Estimates, from a fitted model

ML-estimated volume per atom [Å³]:
PrTiSbO6: 13.14
MgInAg2: 18.50
BaNb2Bi2O9 (Cmc2_1, orthorhombic): 14.04
KB3H6S2O14: 10.32
Mo2CoSi2: 13.20
YRu2BrO5: 14.04
Na2NiH4(SeS5)2: 19.03
Cs4Cu5Cl9: 28.0
Li3PdH3: 9.95
Cs2Dy2In2S7: 28.6
Na0.99Cr0.5Ti1.5O4: 11.14
InP2Cl9: 28.6
HoMn: 21.8
Yb5Rh3: 22.6
Pr2ZrCoO6: 12.92
Zr(NbO4)F: 13.90
Ba3LaNb2O9: 15.77
Eu2Co12P7: 12.53
TaNiGe: 14.03
TeGe2: 25.6
Ba(PF6)F (P-1, triclinic): 13.71
Ba4Nb2O9: 17.85
Yb9Mn4P9: 21.1
SrMo2P2: 19.09